Estimated by a model fitted to DFT

At the surrogate HSE level, the palladium–yttrium complex (Pd_Si–Y_Si) in β-carborundum (remark: shallow levels aren't counted) shows a transition level ε(+1/0) measured from the VBM of 0.38 eV.
According to estimated HSE, the copper–oxygen complex (Cu_Si–Oᵢ) in zinc-blende Si₀.₅Ge₀.₅ (modeled as an ordered alloy) (remark: shallow levels aren't counted) has a transition level ε(0/−1) measured from the VBM of 0.18 eV.
According to ML-estimated HSE, the manganese–sodium complex (Mn_Al–Na_Al) in wurtzite aluminium nitride (#186) (remark: shallow levels aren't counted) has a transition level ε(0/−1) measured from the VBM of 1.71 eV.
At the ML-HSE level, I on O's site next to Y on Si's site in alpha-quartz SiO2 (P3221) (remark: shallow levels aren't counted) shows a transition level ε(+1/0) measured from the VBM of 2.37 eV.
According to ML-HSE, the arsenic–strontium complex (As_O–Sr_Zr) in monoclinic zirconium(IV) oxide (remark: shallow levels aren't counted) has a transition level ε(+5/+3) measured from the VBM of 1.22 eV.
According to ML-HSE, Ga on Ti's site next to S on O's site in tetragonal SrTiO3 (I4/mcm) (remark: shallow levels aren't counted) has a transition level ε(+1/−1) measured from the VBM of 1.62 eV.
According to surrogate HSE, the phosphorus–silicon complex (P_Sn–Si_Sn) in cassiterite (tin(IV) oxide) (remark: shallow levels aren't counted) has a transition level ε(+2/+1) measured from the VBM of 0.5 eV.
At the surrogate HSE level, the germanium–phosphorus complex (Ge_Al–P_O) in alpha-aluminum(III) oxide (#167) (remark: shallow levels aren't counted) shows a transition level ε(+2/+1) measured from the VBM of 2.14 eV.